* Cu35Ga6SrY4 (P-6m2): ML-r2SCAN bulk modulus 120 GPa
* KOs3S2 (P-3): ML-r2SCAN bulk modulus 60 GPa
* Ce2Te5Y3 (Fm-3m): ML-r2SCAN bulk modulus 59 GPa
* P3SSr6 (P21/c): ML-r²SCAN+rVV10 bulk modulus 36 GPa